Estimates, from a fitted model

compound | ML-estimated volume per atom [Å³]
MgTbF₆ is 14.12
LiCrSn2O6 is 10.77
VTlAs₂O₇ is 14.54
HfN₀.₉₃₀₆O₀.₀₀₉₄ is 11.53
Hg₃La is 24.8
Lu₂Ge₅Ru₃ is 16.75
RbCu5S3 (Pmma) is 18.16
N₃As is 14.57